HgIr2S4 [Fd-3m] by ML-r²SCAN and PBEsol+U -> static k value 15.8
Na₂CaGeO₄ [No. 31] by ML-DFT-r2SCAN -> static k value 6.19
Tl2ZnO2 [Ibam] by ML-r²SCAN, with HSE06's ε∞ -> static k value 23.1
Sr₃CaON₂ [No. 123] by ML-DFT-r2SCAN -> static k value 54.1
CdPdSeO₆ [No. 163] by ML-DFT-r2SCAN -> static k value 11.6
CaZnSe2 [I-42m] by ML-DFT-r2SCAN -> static k value 9.8
MgZn7Ga8Sb8Te8 [R3m] by ML-DFT-HSE06 -> static k value 12.2
LiPbPO4 [Pna21] by ML-DFT-r2SCAN -> static k value 16.8